Machine-learning estimates, not calculations

Calculations on the silver-germanium pair (Ag(Si)–Ge(Si)) in low quartz (SiO2) with surrogate HSE06 yield a binding energy (positive if they attract) (Ag_Si(-1) + Ge_Si(0) → Ag_Si–Ge_Si(-1)) of 0.29 eV. With estimated HSE06, we obtain for the tantalum-tellurium pair (Ta(Ge)–Te(O)) in rutile GeO2 (P42/mnm) (remark: shallow levels aren't counted) a transition level below conduction band (+5/+3) of 3.5 eV. With ML-estimated r2SCAN, we obtain for S migration by the vacancy mechanism in Au (Fm-3m) (fcc, on Au's site, paired with a vacancy of Au) a migration barrier of 0.19 eV. Calculations on the arsenic-vacancy pair (As(Hf)–V(Hf)) in ordered Hf0.5Zr0.5O2 (Pc) (an ordered alloy) with surrogate HSE06 yield a binding energy (positive if they attract) (As_Hf(+1) + v_Hf(-4) → As_Hf–v_Hf(-3)) of 1.34 eV. With ML-estimated HSE06, we obtain for interstitial Mn next to interstitial O in wurtzite AlN (P63mc) a binding energy (positive if they attract) (Mn_i(+3) + O_i(0) → Mn_i–O_i(+3)) of 1.09 eV. Calculations on the hafnium-potassium pair (Hf(Zn)–K(In)) in InGaZnO4 (P2/m) (an ordered alloy) with ML-HSE06 yield a binding energy (positive if they attract) (Hf_Zn(+2) + K_In(0) → Hf_Zn–K_In(+2)) of 0.28 eV. Calculations on the lanthanum-tantalum pair (La(Ti)–Ta(Ti)) in rutile (TiO2) with ML-estimated HSE06 yield a binding energy (positive if they attract) (La_Ti(0) + Ta_Ti(+1) → La_Ti–Ta_Ti(+1)) of 0.02 eV. Calculations on the magnesium-tantalum pair (Mg(Sn)–Ta(Sn)) in cassiterite (SnO2) with surrogate HSE06 yield a binding energy (positive if they attract) (Mg_Sn(0) + Ta_Sn(+1) → Mg_Sn–Ta_Sn(+1)) of 0.52 eV. Calculations on the barium-nickel pair (Ba(Zr)–Ni(i)) in baddeleyite (ZrO2) with estimated HSE06 (remark: shallow levels aren't counted) yield a transition level below conduction band (+2/+1) of 4.1 eV. With ML-HSE06, we obtain for Fe on Cu's site next to Mg on Cu's site in Cu2O (Pn-3m) a binding energy (positive if they attract) (Fe_Cu(0) + Mg_Cu(0) → Fe_Cu–Mg_Cu(0)) of 0.48 eV. With surrogate HSE06, we obtain for the nitrogen-manganese pair (N(Si)–Mn(i)) in diamond cubic Si (Fd-3m) (remark: shallow levels aren't counted) a transition level above valence band (+1/0) of 0.54 eV. With ML-predicted HSE06, we obtain for Ca on Zn's site next to W on Zn's site in zinc-blende ZnS (F-43m) a binding energy (positive if they attract) (Ca_Zn(0) + W_Zn(+1) → Ca_Zn–W_Zn(+1)) of 0.15 eV. Calculations on the cadmium-nitrogen pair (Cd(Ga)–N(i)) in wurtzite GaN with ML-estimated HSE06 yield a binding energy (positive if they attract) (Cd_Ga(-1) + N_i(+1) → Cd_Ga–N_i(0)) of 0.84 eV. Calculations on the niobium-sodium pair (Nb(B)–Na(i)) in c-BN with ML-HSE06 yield a binding energy (positive if they attract) (between neutral defects) of 2.19 eV. With ML-r2SCAN, we obtain for tungsten hopping between interstitial positions in zinc blende GaP (q=0) a migration barrier of 1.17 eV. Calculations on La migration by the interstitial mechanism in SiGe (F-43m) (ordered zinc-blende, charge +1) with ML-r2SCAN yield a migration barrier of 1.69 eV. With surrogate HSE06, we obtain for the lithium-oxygen pair (Li(i)–O(i)) in monoclinic Ga2O3 a binding energy (positive if they attract) (Li_i(+1) + O_i(-2) → Li_i–O_i(-1)) of 1.68 eV. Calculations on S on C's site next to interstitial vanadium (V, which isn't a vacancy) in C (Fd-3m) with ML-estimated HSE06 (remark: shallow levels aren't counted) yield a transition level above valence band (+3/+2) of 0.62 eV. Calculations on the carbon-tantalum pair (C(Al)–Ta(Al)) in α-Al2O3 (R-3c) with estimated HSE06 (remark: shallow levels aren't counted) yield a transition level above valence band (-3/-4) of 7.39 eV. Calculations on the silver-lutetium pair (Ag(Hf)–Lu(Hf)) in monoclinic HfO2 (P21/c) with ML-predicted HSE06 yield a binding energy (positive if they attract) (Fermi level at the conduction band's bottom) of -0.49 eV. With ML-estimated HSE06, we obtain for the iron-lithium pair (Fe(Zr)–Li(Zr)) in zircon (ZrSiO4) (remark: shallow levels aren't counted) a transition level above valence band (0/-1) of 1.02 eV. Calculations on the cadmium-niobium pair (Cd(La)–Nb(Al)) in rhombohedral perovskite LaAlO3 with ML-estimated HSE06 yield a binding energy (positive if they attract) (between neutral defects) of 4.31 eV. With ML-HSE06, we obtain for the yttrium-yttrium pair (Y(Ga)–Y(Ga)) in zinc blende GaAs a binding energy (positive if they attract) (Fermi level at the conduction band's bottom) of -0.1 eV. Calculations on the boron-iron pair (B(In)–Fe(In)) in c-In2O3 with ML-estimated HSE06 yield a binding energy (positive if they attract) (B_In(0) + Fe_In(0) → B_In–Fe_In(0)) of 0.05 eV.